Predictions of a model fitted to DFT for materials that may not exist

| crystal | symmetry | case | functional | E_vac − E_VBM [eV] |
|---|---|---|---|---|
| Bi2SnO4 | P1 | (1-10) surface, from the bulk band edges | ML-DFT (r2SCAN) | 4.35 |
| SrCaCo2F10 | C2/c | (11-1) surface, from the bulk band edges | ML-r2SCAN+U | 8.79 |
| (1 1 1)-oriented Y3NiAl3TiO12 surface | Ia-3, #206 | from the bulk band edges | ML-DFT (r2SCAN) | 6.35 |
| (0001)-oriented InBr3 surface | R-3, #148 | from the bulk band edges | ML-r2SCAN+rVV10 | 7.50 |
| MnScO(BO3) | Cc, #9 | (0 1 0) face, from the bulk band edges | ML-hybrid DFT (HSE06) | 5.95 |
| CoP4O11 | P21/c | (001) surface, from the bulk band edges | ML-r2SCAN+U | 8.46 |
| (0 1 1)-oriented Sr2SnSe3 surface | Immm, #71 | from the bulk band edges | ML-hybrid DFT (HSE06) | 4.67 |
| (0 0 1)-oriented ordered Cd0.2Zn0.8Te surface | I-4, #82 | from the bulk band edges | ML-DFT (r2SCAN) | 5.22 |